| Formula | Space group | Method | Intrinsic resistivity at 300 K [μΩ cm] |
|---|---|---|---|
| rhombohedral Zr3ScGa2Pd | R-3m | ML-PBEsol | 108 |
| La8Zn2Si | C2/m | ML-r2SCAN | 188 |
| tetragonal Mn7Pd9 | I4/mmm | ML-r2SCAN | 13.3 |
| hexagonal Ti2In16B18C | P6_3/mmc | ML-r2SCAN | 20.5 |
| hexagonal ScZrV | P-6m2 | ML-r2SCAN | 111 |
| YTiCo11 | Imm2 | ML-PBEsol + SOC | 38.9 |
| trigonal LaLuZn2Ga2 | P3m1 | ML-r2SCAN | 25.2 |
| orthorhombic La3Au3Ga8 | Immm | ML-r2SCAN | 55 |
| hexagonal TiVPd | P6_3/mmc | ML-r2SCAN | 62 |
| hexagonal WSe | P6_3/mmc | ML-PBEsol | 54 |
| Ca2LaSn6P6 | P2/m | ML-r2SCAN | 84 |
| monoclinic Mn2GaSi | P2_1 | ML-PBEsol | 86 |